Estimates, from a fitted model

# ML-estimated band gap [eV]; ML-estimated thermal conductivity [W/(cm K)]; ML-estimated modulus of compression [GPa]
Ba₂Cr₂Te₂O₁₁ (P2₁/m, no. 11): 2.45 0.0341 91
Tl₄SiTe₃: 0.64 0.00461 24.7
cesium bismuth telluride Cs₃BiTe₃: 1.39 0.00448 11.1
potassium barium niobium oxide KBa₂Nb₃O₁₀: 3.28 0.0178 96
ZnGeAs1.8Sb0.2: 0.96 0.053 71
Sr4P2Se6O21: 4.77 0.0127 46.0
Li₂Ga₂GeSe₆: 2.61 0.0204 32.9
strontium magnesium telluride SrMg₃Te₄: 2.82 0.0195 38.2
K₂TeI₅.₄Br₀.₆: 1.41 0.00415 14.0
barium dysprosium cobalt oxide Ba₃DyCoO₆: 1.87 0.0127 105
rubidium cesium niobium telluride Rb₀.₀₅Cs₀.₉₅NbTe₃: 0.32 0.0050 20.9
CsNd(GeSe₃)₂: 2.00 0.0056 22.6
potassium sodium samarium telluride K₀.₈₅Na₀.₁₅SmTe₂: 2.06 0.0134 27.7
zinc copper oxide Zn₀.₁₂Cu₁.₈₈O: 2.32 0.0263 109
cadmium calcium oxide Cd₀.₂₁Ca₀.₇₉O: 4.49 0.064 119
NiTl₂H₁₂Se₂O₁₄ (P2₁/c, no. 14): 3.92 0.0092 24.7